These calculated values have been blurred a little, so none is exact

diamond-cubic Ge, v_Ge-O_i
functional: approximate DFT-HSE06
pair binding energy for (v_Ge–O_i)^{2-} formed from v_Ge^{2-} + O_i^{0} (positive = bound): 1.03 eV

monoclinic ZrO2 [P21/c], Ge on Zr's site next to La on Zr's site
functional: approximate DFT-HSE06
remark: the host may rearrange around La_Zr(+1)
pair binding energy for (Ge_Zr–La_Zr)^{2+} formed from Ge_Zr^{+} + La_Zr^{+} (positive = bound): 0.43 eV

zinc-blende GaSb [F-43m, cubic], Si_Sb-Te_Sb
functional: approximate DFT-HSE06
pair binding energy for neutral defects (positive = bound): 0.95 eV

4H-SiC [P63mc], Mg on Si's site next to P on C's site
functional: approximate DFT-HSE06
pair binding energy for Fermi energy at mid-gap (positive = bound): 0.9 eV

wurtzite GaN [P63mc], Al on Ga's site next to interstitial N
functional: approximate DFT-HSE06
pair binding energy for (Al_Ga–N_i)^{2+} formed from Al_Ga^{0} + N_i^{2+} (positive = bound): -0.17 eV

zinc-blende CdTe [F-43m], Na on Cd's site next to Na on Cd's site
functional: approximate DFT-HSE06
remark: a lower state of Na_Cd–Na_Cd(0) may be missing
pair binding energy for neutral defects (positive = bound): 1.16 eV

alpha-quartz O2Si, Ga_Si-Sn_Si
functional: approximate DFT-HSE06
remark: the host may rearrange around Ga_Si–Sn_Si(+1)
pair binding energy for Fermi energy at the valence band edge (positive = bound): 0.17 eV

GaInO4Zn [P2/m, monoclinic], W_In-v_Zn, long-range-ordered alloy
functional: approximate DFT-HSE06
pair binding energy for (W_In–v_Zn)^{0} formed from W_In^{2+} + v_Zn^{2-} (positive = bound): 1.59 eV